Estimates from a network trained on simulations for materials that may not exist (not simulated directly)

When P_Se in cubic CdSe in No. 216 is calculated with ML-r²SCAN+rVV10 with HSE06 band edges (remark: further charges may be stable), the (0/1+) thermodynamic transition level above the valence band edge is 0.15 eV.

We ran ML-r²SCAN+rVV10 with HSE06 band edges on Fm-3m Au(111) on P4/nmm PrOI(001) (remark: this method failed a lab check; 4f levels left out) and found that its electron injection barrier is 1.92 eV.

When tetragonal Ba₄Nb₃O₁₀ in No. 139 is calculated with ML-DFT (r2SCAN) (remark: without LO-TO splitting), the top zone-centre optical mode is 602 cm^-1.

We ran ML-hybrid DFT (HSE06) on cubic SrTh₃MoN₃ in No. 221 and found that its estimated bandgap is 0.00 eV.